Rough figures, taken from calculations and perturbed at random.

The table lists the approximate HSE06 + spin-orbit coupling E$_v$(InP) - E$_v$(InAs$_{0.8125}$P$_{0.1875}$) for an InP/InAsP (18.75% P) heterostructure on a (001) InAs$_{0.8125}$P$_{0.1875}$ substrate as about -0.19 eV.
If approximate r2SCAN (Ansatz, on a learned potential's structure, mesh ang: 32) is used for a (10$\bar{1}$3) grain boundary in Ru with interstitial O at site 1, the resulting segregation energy per point defect is -0.7 eV.
For reference, the approximate r2SCAN+rVV10 with HSE06 band edges E$_v$(Ta$_3$N$_5$) - E$_v$(Si$_2$N$_2$O) for Cmcm Ta3N5(001) on Cmc21 Si2N2O(110) is 0.9 eV.
Note that the approximate r2SCAN (VASP, unrelaxed, k points: 4) energy change on segregation from the bulk for the Al-on-Si defect in atomic layer 3 (site 1, next to 4 Si atoms) of the Si/amorphous Ti$_{0.50}$Si$_{0.50}$ junction, sample 11 is -0.65 eV.
Turning to a boron atom occupying a carbon lattice site next to a carbon vacancy in 3C-silicon carbide, the approximate HSE06 hybrid DFT acceptor level (0/-1) below E$_c$ amounts to 0.00 eV.
When H$_{\mathrm{i}}$ diffusion in germanium dioxide (P3$_1$21, α-quartz, q=+1) is treated with approximate HSE06 hybrid DFT, the ΔE$_m$ for 3D migration is 0.35 eV.
Result for Ru$_{\mathrm{i}}$ diffusion in zirconia (P2$_1$/c, monoclinic, q=+1, unpaired electrons: 1), approximate r2SCAN meta-GGA level, 2D migration barrier in the (1 0 0) plane: 2.9 eV.
When Br as an interstitial at the interface of Si0.75Ge0.25 on Si(110) (1.19×10¹⁴ per cm²) (remark: another sort of site lies lower; the alloy is an ordered stand-in) is treated with approximate r2SCAN meta-GGA, the dopant energy difference (Si$_{0.75}$Ge$_{0.25}$ interior minus Si interior) is -0.11 eV.
